Wherever a method is named below, the value is a machine-learned estimate of what it would give, not a calculation or measurement. Some random noise has been added.

Within the ML-predicted r²SCAN+rVV10 approximation, the relaxed interfacial work of separation for a layer of Ag (001) on a substrate of Sc₂O₃ (110) with a sheet density of 5.9e14 fluorine atoms per cm² sandwiched between them (remark: this method failed a lab check: a work of adhesion's change between two substrates) takes the value about 1.3 J m-2.
The ML-predicted r2SCAN functional places the segregation energy (best interface site versus semiconductor bulk, negative values favour pile-up) for a single iron interstitial at the Si (100) face beneath a layer of PtGe (remark: an idealized interface) at -1.6 eV.
For an O_Si-Znᵢ pair in Si, the binding energy (positive if they attract) (between neutral defects) at the ML-predicted HSE06 level of theory is about 2.8 eV.
In the ML-predicted HSE06 description of the boron interstitial adjacent to the manganese interstitial in 4H-silicon carbide (No. 186), the complex binding energy (neutral pair from neutral constituents, energy released on pairing) is 1.78 eV.
The ML-predicted HSE06 functional places the binding energy (positive if they attract) (between neutral defects) for a pair made of a tungsten interstitial and a nitrogen-on-oxygen substitution in anatase titanium dioxide (I4₁/amd, No. 141) at 3.11 eV.
